crystal & space group & case & functional & remark & result \\
\hline
GaB4Mo2Rh2 & I-42m & - & ML-PBEsol + SOC & - & phonon-limited resistivity at 300 K 43.3 μΩ cm \\
LaRh3 on InGaP2(001) & - & - & ML-r²SCAN & - & interface energy -1.02 J/m² \\
Bi & C2/m & dilute S solute & ML-r2SCAN+rVV10 & - & heat of solution from its element 0.09 eV \\
double-layer SiAs & - & - & ML-r2SCAN+rVV10 & this method failed a lab check & work of separation 0.257 J/m² \\
Ca2MnTe3 & Cc & - & ML-HSE & - & estimated band gap 3.10 eV \\
Fm-3m Na2S(111) grown on P21/c Ba2Bi2O5(10-1) & - & - & ML-r2SCAN+rVV10 with HSE06 band edges & - & valence offset (film less substrate) 0.00 eV \\
P-31c Ti3O(0001)/Pbcn MgNb2O6(010), lattice match 3 & - & - & ML-r2SCAN+rVV10 with HSE06 band edges & this method failed a lab check & electron barrier 0.81 eV \\
Pt3Sr2Si5 & Ibam & - & ML-r²SCAN & - & bulk modulus 122 GPa \\
Bi2CdTh4 & I4/mcm & - & ML-r²SCAN & - & energy of formation -0.45 eV/atom \\
Ba3Sc2O5Cl2 & I4/mmm & (001) surface, from the bulk band edges & ML-r²SCAN & - & ionization energy 5.92 eV \\
BaLaNiRuO6 & I-4 & Ba and Ru on each other's sites, charge: 0 & ML-r2SCAN+U & - & energy to exchange two nearby atoms 5.83 eV \\
K4HfSe4 & P42/nmc & N on Se's site, in the growth that favours it most & ML-r2SCAN+rVV10 with HSE06 band edges & further charges may be stable & formation energy with Fermi level in mid gap 2.14 eV \\
amorphous Al-Y-O (cation ratio Al:Y = 70:30) & - & - & an ML model of a learned potential & - & density 3.72 g/cm³ \\
amorphous Se-Si-Ge (31 at.% Si and 7 at.% Ge, balance Se) & - & - & ML-r2SCAN+D3 & a learned potential made the glass & formation energy -0.33 eV/atom \\
monolayer PbI2 on Ca2N & - & - & ML-r2SCAN+rVV10 with HSE06 band edges & this method failed a lab check & electron barrier 0.85 eV \\
(100)-oriented Bi2CuI3 surface & C2/m & - & ML-r2SCAN+rVV10 & - & surface energy 0.14 J/m2 \\
GaSb & F-43m & C dopant on a Sb site (C_Sb) & ML-r2SCAN+rVV10 with HSE06 band edges & further charges may be stable & transition level above valence band (0/-1) 0.02 eV \\
Zn2GeS4 & I-42m & - & ML-r2SCANh & - & electronic permittivity 5.13 \\
YPtSi & Pnma & - & ML-r²SCAN & - & energy of formation -1.28 eV/atom \\
amorphous hafnium tungsten oxide (Hf0.61W0.39O2.39) & - & - & ML-r²SCAN & a learned potential made the glass & static dielectric constant 14.1 \\
Nb2GaCr2ScSe8 & P1 & - & ML-r²SCAN & - & bulk modulus 50.7 GPa \\
amorphous SiO2/HfO2 gate stack with 75% Ca–25% Na oxide dipole layer & - & - & ML-r²SCAN & a learned potential made the glass; this method failed a lab check; the HfO2 is largely crystalline & threshold shift -1.096 V \\
(021)-oriented Ru2Ba3P4 surface & P-1 & - & ML-RPBE & - & adsorption energy of O by RPBE -0.79 eV \\
GaSr3As3 & Cmce & - & ML-r2SCAN+rVV10 & - & mean electron mass 0.48 m_e \\
(001)-oriented Fe2LiNaSi4O12 surface & C2/m & from the bulk band edges & ML-HSE & - & ionization energy 6.83 eV \\
(100)-oriented Al2Li7In surface & I4/mmm & - & ML-r²SCAN & - & work function 3.33 eV \\
amorphous Sb19Ge16S65 & - & - & ML-r2SCAN+D3 & a learned potential made the glass & formation energy -0.25 eV/atom \\
Cu3Au(111) on YAlO3(001) (orthorhombic perovskite structure) & - & - & ML-r2SCAN+rVV10 with HSE06 band edges & - & electron barrier 3.69 eV \\
K2SrNpTe4 & P2/m & - & ML-r2SCAN+rVV10 & - & shear modulus 15.3 GPa \\
(10-10)-oriented Mg3TeP6Se surface & P63mc & from the bulk band edges & ML-r2SCAN+rVV10 & - & ionization energy 5.12 eV \\
F-43m CdSe(110) on Cmcm Pd3S(001) & - & - & ML-r2SCAN+rVV10 & this method failed a lab check & work of separation 1.42 J/m² \\
amorphous Mo59Ge18P14Zr9 & - & - & ML-r²SCAN & a learned potential made the glass; the modulus is about 15% above a fully relaxed glass's & Young's modulus 168 GPa \\